Rough figures, taken from calculations and perturbed at random

When La on Hf's site next to Zr on Hf's site in monoclinic HfO2 is calculated with approximate HSE06, the ε(0/-1) above the valence band maximum is 0.31 eV.
We ran approximate HSE06 on the Al_Zr-Ta_Hf pair in HfZrO4 in Pc (an ordered alloy) (remark: some electrons of Al_Zr–Ta_Hf(-4) may be the host's own; some electrons of Al_Zr–Ta_Hf(-5) may be the host's own; Al_Zr–Ta_Hf(-5) may not be converged) and found that its transition level for -4/-5 relative to the VBM is 5.59 eV.